Estimates, from a fitted model

Columns: ML-estimated highest zone-centre phonon frequency [meV]; ML-estimated formation enthalpy [eV/at.]
Al0.9983Cd0.0017Se is 55.0 -1.0
Mn0.9Fe0.1O is 54.5 -1.9
V15Cr4OsP is 50.0 -0.22
Ag0.6K2.4ZrI7 is 25.3 -1.3
HAsFe2O5 is 251 -1.5
Ca2H3I is 126 -0.9
NdFe3(CrO3)4 is 87.8 -2.3
CuNa(SO4)2 is 159 -1.5
TaNb3Se6 is 38.1 -1.0
Ho2P4O13 is 152 -3.1
Na2Mo0.05Ru0.95O3 is 80.3 -1.6
Ba3TlS4Cl is 45.9 -1.9
Ti2.682Zr0.298Al0.964Si0.056 is 44.1 -0.29
Li2Co0.99Fe0.01GeS4 is 55.0 -0.9
KNiAs is 36.8 -0.42
C6Ge is 154 0.32
S3I2N4 is 173 0.50
GdAl3 is 40.3 -0.45
Sr2ClF7 is 82.6 -2.7
K3CaNd3PtF18 is 70.9 -3.5
LiBr0.8Cl0.2 is 25.9 -1.9
Mg2.5In0.5O4 is 83.5 -2.7
Cs2NaZr(CN)6 is 261 -0.36
Y7CoCl12 is 40.1 -2.2
Rb6MgO4 is 49.7 -1.5
Ba2SrTeO6 is 92.4 -2.7
KBa2Si17 is 59.4 -0.17
Sr2Zr0.95Hf0.05O4 is 84.7 -3.5
IrGeS is 53.9 -0.55
Rb3Ca2Nb7O21 is 115 -2.9
Ga4Sn3 is 25.5 -0.03
HoCd6P6Se15S4 is 63.1 -0.55